Estimates, from a fitted model

# ML-estimated band gap [eV]
N2Ni4O19P4Zr4, 3.7
BaMg0.6Ni0.4SbCl, 0.8
TlCd3As2F3 [Pbcm], 1.4
hydrogen selenide, 4.2
CdAl1.5In0.5Se4, 2.7
Tb2ZnNiO6, 1.6
RbSiBiSe4, 1.6
LiCdN, 1.0
Ba3Ta2Ti2V2S17, 1.1
SrSc3Ga5Ag2S14, 2.3
HoV2BiO8 [I41/amd], 2.7
In1.96Pd0.04O3, 3.1
AgTl1.9Cs0.1I3, 2.5
BiAg(TeS3)2, 1.3
CsTe1.8Se0.2O6, 1.9
Rb2MgGe3Se8 [P2_12_12_1], 2.1
Rb2CrAgS4, 1.4
MoS1.14Se0.86, 1.7
La0.3Sr1.7PbO4, 2.2
CsZrCuTe0.08Se2.92, 0.9
Cd4Cl13Rb3Tm2, 4.0
K4BiAs2.2V0.8S7, 1.2
Be3H14Sr4, 3.9
BaTi2V2O10, 2.3
Tl0.75K2.25VS4, 2.0
PNbSe2O7, 3.3
NiCu2(CN)6, 2.7
Rb2OsNCl5, 1.8
CrAgSe0.4S1.6, 0.9
Eu2.85Ba0.15Bi4S9, 1.1
CsLaZnSe3, 2.8
TiCu3Se4, 1.4